Ca$_4$Ta$_6$O$_{19}$ (I23), point defect Ti$_{\mathrm{Ta}}$ | ML-r²SCAN, against HSE06's band edges | defect's deepest level, from the nearer band edge 1.2 eV
UW3(AsO4)6 (P1) | ML-r²SCAN+U | elastic constant (C66) 31 GPa
Mo$_2$Rh$_6$Pt (C2/m) | ML-r2SCAN | interband ε2 (5 eV) 6.4
Sr6Zn3As9Pt8Rh4 (R-3m) | ML-r2SCAN | reflectance (550 nm) 46 %
Nb(110)/MoN(0001) | ML-r²SCAN+rVV10 (remark: this method failed a lab check) | work of adhesion (at most twice the metal's surface energy) 5 J/m²
RbHf$_6$Cr$_6$Ge$_3$C$_6$Cl$_6$ (P-62m) | ML-r2SCAN | volume 18 Å³/atom
Al$_3$Ga$_6$Ni$_2$Pd$_4$ (R-3m) | ML-r2SCAN | interband ε2 (1.25 eV) 15
Ca$_2$BiVO$_6$ (Cmc2$_1$) | ML-r2SCAN | largest longitudinal d 2 pC/N
RbCsFe2Cl8 (C2/m) | ML-r²SCAN+U+rVV10 shifted to the HSE06 gap | refractive index at 589 nm (along c) 1.7
GeTi2O5 (P-1) | ML-r²SCAN+U | vibrational free energy (600 K) -38 meV/atom
R-3c ZnCO3(10-14) on I-42d ZnSiAs2(101) | ML-r²SCAN+rVV10 | interface dipole -0.1 eV
Sr3NiIr2O9 (P-3m1) | ML-r²SCAN+U | magnetic moment 0.35 μB/atom